Surrogate-model predictions

diamond cubic Si (space group Fd-3m), Mn interstitial with Sb substituting for Si as its nearest neighbour
functional: surrogate HSE06
energy gain upon Sb_Si(+1) + Mn_i(0) + e⁻ → Sb_Si–Mn_i(0): 0.2 eV

α-BeO, Ta at a Be site beside a B_Be substitution
functional: ML-estimated HSE06
binding energy (positive if they attract) (B_Be(-3) + Ta_Be(-1) → B_Be–Ta_Be(-4)): 1.83 eV

SiC (space group P63mc), Fe migration by the interstitial mechanism, 4H, charge +1
functional: ML-predicted HSE06
activation energy for migration: 2.31 eV

C (space group Fd-3m), vacancy-mediated Ga diffusion, diamond-cubic, on C's site, paired with a vacancy of C, charge -1
functional: ML-HSE06
migration barrier: 9.15 eV